ML estimates (not simulated directly).

ML-DFT-r2SCAN run on Mn2CrSeS2 (Ibam) finished: formation energy per atom = -0.90 eV atom⁻¹
ML-DFT-r2SCAN run on Y3ScNb4Si4Sn4 (Pc) finished: formation energy per atom = -0.66 eV atom⁻¹
ML-r²SCAN+rVV10 run on BaAs2S4 (P1) finished: formation energy per atom = -0.84 eV atom⁻¹
ML-r²SCAN+rVV10 run on Ta3Po3RuO18 (P-4m2) finished: formation energy per atom = -1.78 eV atom⁻¹
ML-DFT-r2SCAN run on Ag2NiPd8 (C2/m) finished: formation energy per atom = -0.01 eV atom⁻¹
ML-r²SCAN+rVV10 run on Ge12H6P2N4O5 (P-1) finished: formation energy per atom = -0.57 eV atom⁻¹
ML-DFT-r2SCAN run on Sr2Ta2ZnBi2O11 (P2/m) finished: formation energy per atom = -2.54 eV atom⁻¹
ML-r²SCAN+rVV10 run on AgZn2InS4 (Pmn2_1) finished: formation energy per atom = -0.75 eV atom⁻¹
ML-r²SCAN+rVV10 run on AlGe2Se (P6_3/mmc) finished: formation energy per atom = -0.37 eV atom⁻¹
ML-DFT-r2SCAN run on La3Pd (R3m) finished: formation energy per atom = -0.39 eV atom⁻¹
ML-DFT-r2SCAN run on NaSrBiWO6 (P2_1/m) finished: formation energy per atom = -2.28 eV atom⁻¹
ML-DFT-r2SCAN run on Sc5CN4 (I4/m) finished: formation energy per atom = -1.79 eV atom⁻¹